Surrogate-model predictions

Li2PdO2(001) (Immm) with a SrTl(100) (Pm-3m) overlayer by ML-estimated r2SCAN+rVV10 (remark: this method failed a lab check: work of separation) -> ideal work of separation (W_sep) 1.3 J/m^2
MgSe2(100) (Pa-3) with a NbO(100) (Pm-3m) overlayer by ML-estimated r2SCAN+rVV10 (remark: this method failed a lab check: work of separation) -> ideal work of separation (W_sep) 2.5 J/m^2
TlInSe2(110) (I4/mcm) with an YGe3(010) (Cmcm) overlayer by ML-estimated r2SCAN+rVV10 (remark: this method failed a lab check: work of separation) -> ideal work of separation (W_sep) 1.6 J/m^2
NaBr(100) (Fm-3m) with a CdSe(100) (F-43m) overlayer by ML-estimated r2SCAN+rVV10 -> ideal work of separation (W_sep) 0.4 J/m^2